We used a machine-learned model to estimate what the named method would give for every value below; these are not calculations or measurements. Some random noise has been added.

The value we adopt for the estimated r²SCAN interfacial dopant segregation energy of the selenium-on-Si substitution placed at the tungsten carbide (WC type)-on-silicon(001) interface (remark: an idealized interface) is -1.2 eV.
System: interstitial tungsten where LaGa₂ meets silicon(001) (remark: an idealized interface); functional: estimated r²SCAN; best-site segregation energy (interface minus semiconductor interior): -1.5 eV.
The binding energy (positive if they attract) (between neutral defects) obtained with estimated HSE06 for the sulfur-bismuth pair (Sᵢ–Bi_S) in 2H-moly disulfide (P6₃/mmc, #194) is 0.0 eV.
What does estimated r2SCAN+rVV10 give for the relaxed interfacial work of separation of the niobium(110)/magnesium oxide (001) junction incorporating sulfur at 5.7 atoms per nm² (remark: this method failed a lab check: a work of adhesion's change between two substrates)? about 0.7 J/m2.
For reference, the estimated r²SCAN interfacial dopant segregation energy for interstitial vanadium in the interfacial region of a-Zn₀.₇Zr₀.₃O₁.₃/silicon(001) (remark: an idealized interface; a learned potential made the glass) is -0.2 eV.
The relaxed separation work (lower of the values for leaving the impurity on the film or on the substrate) that estimated r²SCAN assigns to molybdenum(110) on aluminum phosphate (101̄2) with boron at a dose of 1.0e15 cm^-2 trapped beneath the film (remark: not checked against measurements) is about 0.73 J/m2.
With the estimated HSE06 functional, the pair binding energy for neutral defects (positive if bound) for Nb in an interstitial position neighboring N-site Au in disilicon dinitride oxide (No. 36) works out to 2.1 eV.
The estimated HSE06 result for the cumulative binding energy of the SiBe2V cluster in diamond-cubic Ge (remark: all defects neutral) is about 0.9 eV.
At the estimated HSE06 level, the interstitial trapping energy (energy before capture minus energy after, neutral charge states throughout) for the tungsten interstitial attached to a vacancy whose nearest neighbours include four Bi in diamond cubic silicon is 0.34 eV.
As for Si on O's site next to interstitial Ta in α-Al2O3 (R-3c), the binding energy E<sub>b</sub> (> 0 is attractive) for neutral pair from neutral constituents with estimated HSE06 comes out at 5.9 eV.
If you need the incremental binding energy (separate cluster and interstitial minus the combined complex, all neutral) for the lithium interstitial added to a dopant-vacancy complex of composition B3V in α-germanium, estimated HSE06 gives 1.7 eV.
Within the estimated HSE06 approximation, the binding energy (positive if they attract) (between neutral defects) for a defect pair of Ge-site Fe and Si-site B in zinc blende Si<sub>0.5</sub>Ge<sub>0.5</sub> (F-43m, an ordered alloy) takes the value 0.59 eV.
